Approximate values from a learned model for materials that may not exist

With ML-DFT-r2SCAN, we obtain for the (001) surface of Na3AgO2 in Ibam a surface energy γ of 0.72 J/m².
With ML-r2SCAN+rVV10, we obtain for the (100) surface of cubic Cs3SbO3 in P213 a surface energy γ of 0.31 J/m².